Estimated by a model fitted to DFT

Within ML-estimated HSE06, a complex of Zr replacing a Ga atom and an extra, interstitial Cu atom in β-Ga2O3 (remark: shallow levels aren't counted) is found to have a E_C − ε(+2/0) of 0.59 eV.
Substitutional Sn on the Al site and one Zr atom in place of a host Al atom side by side in wurtzite AlN was studied in ML-HSE06 (remark: shallow levels aren't counted), where its transition level below conduction band (-1/-2) equals 0.24 eV.
A complex of a Ca_i interstitial and an extra, interstitial Mn atom in fluorite CaF2 was studied in estimated HSE06 (remark: shallow levels aren't counted), where its E_C − ε(+6/+5) equals 8.6 eV.
Within ML-estimated HSE06, a nearest-neighbor pair of Y in place of one Al atom and substitutional Cl on the O sublattice in rhombohedral LaAlO3 (R-3c) (remark: shallow levels aren't counted) is found to have a ε(+2/+1) measured down from the conduction band edge of 5.1 eV.
Within surrogate HSE06, P on Ge's site next to W on Ge's site in zinc-blende SiGe (F-43m) (an ordered alloy) (remark: shallow levels aren't counted) is found to have a +1/0 level below the conduction band minimum of 0.07 eV.
O at an interstitial site in the first coordination shell of one In atom in place of a host Hf atom in ferroelectric orthorhombic HfO2 was studied in ML-predicted HSE06 (remark: shallow levels aren't counted), where its depth of the +1/-1 level below the CBM equals 4.87 eV.
Within estimated HSE06, a complex of substitutional Nb on the Zn site and Be substituting for Zn at nearest-neighbour separation in ZnTe (F-43m) (remark: shallow levels aren't counted) is found to have a CBM-referenced depth of ε(+1/0) of 0.94 eV.
Al on Cd's site next to C on Te's site in zinc-blende CdTe was studied in ML-predicted HSE06 (remark: shallow levels aren't counted), where its +1/-1 thermodynamic level below the CBM equals 1.34 eV.
Within ML-predicted HSE06, one Cr atom in an interstitial position and S at a site normally held by O side by side in wurtzite ZnO (remark: shallow levels aren't counted) is found to have a CBM-referenced depth of ε(+2/+1) of 1.05 eV.
Within ML-HSE06, a vanadium interstitial defect adjacent to selenium on the oxygen site in rutile (TiO$_2$) (remark: shallow levels aren't counted) is found to have a (+3/+5) charge transition level below the CBM of 2.27 eV.
Within estimated HSE06, a complex of Be substituting for La and W replacing a La atom in hexagonal La2O3 (remark: shallow levels aren't counted) is found to have a transition level below conduction band (+1/0) of 2.18 eV.
Within ML-HSE06, the nearest-neighbour configuration of interstitial N and the Lu-on-Hf substitution in HfZrO4 (Pc) (an ordered alloy) (remark: shallow levels aren't counted) is found to have a CBM-referenced depth of ε(+2/+1) of 4.21 eV.
Within estimated HSE06, a complex of Na substituting for Ga and S substituting for P in zinc-blende GaP (remark: shallow levels aren't counted) is found to have a charge transition level (0/-1) below the conduction band minimum of 2 eV.